However they are worded, all statements below give machine-learned estimates of the named method's results, not calculations or measurements. Some random noise has been added.

The ML-predicted DFT-HSE06 functional places the binding energy (neutral defects, isolated defects minus complex) for the W_i-Cr_i complex in zincblende SiGe (an ordered alloy) at about 0.96 eV.
The complex binding energy for neutral defects (energy released on pairing) that ML-predicted DFT-HSE06 assigns to Hf incorporated on the Si sublattice complexed with In incorporated on the Si sublattice in zinc-blende SiGe (ordered mixed crystal) is 0.35 eV.
The ML-predicted DFT-HSE06 data give the binding energy (positive if they attract) (between neutral defects) for Cr on Ge's site next to Cu on Ge's site in diamond-cubic Ge (Fd-3m) as -0.1 eV.
Applied to a nearest-neighbor Mn_Ge–Ti_Ge pair in germanium, ML-predicted DFT-HSE06 gives the E_bind for neutral pair from neutral constituents (isolated defects minus complex) as 1.4 eV.
Entry for a vacancy of Si next to Zr on Ge's site in zinc-blende SiGe (F-43m, an ordered alloy): ML-predicted DFT-HSE06 binding energy (positive if they attract) (between neutral defects) = about 2.7 eV.
The ML-predicted DFT-HSE06 prediction for the interstitial trapping energy of diamond-cubic Ge (Fd-3m, #227) containing the Na_i defect attached to the SnV cluster (remark: all defects neutral) is 1.49 eV.
Based on ML-predicted DFT-HSE06, the pairing energy for neutral defects (energy cost of separating the pair) for the H_i–Al_Ge center in diamond-cubic germanium (No. 227) is estimated at 1.7 eV.
Using ML-predicted DFT-HSE06, we find that the interstitial detachment energy (cost of moving the added interstitial far from the cluster, all species neutral) for the defect in Si made by adding interstitial Zr to a vacancy whose nearest neighbours include three Bi is 1.35 eV.
The ML-predicted DFT-HSE06 prediction for the binding energy (positive if they attract) (between neutral defects) of a W interstitial defect next to a substitutional H impurity at the Ge site in zincblende SiGe (ordered alloy) is about 2.24 eV.
What does ML-predicted DFT-HSE06 give for the binding energy of the added interstitial of one Cl atom in an interstitial position bound to a vacancy whose nearest neighbours include four B in diamond cubic Si (remark: all defects neutral)? 5.52 eV.
For one Pt atom in an interstitial position held at a cluster of two S substituted next to a vacancy in α-Ge, we find the ML-predicted DFT-HSE06 attachment energy (one extra neutral interstitial joining a neutral cluster, positive if bound) to be 2.24 eV.
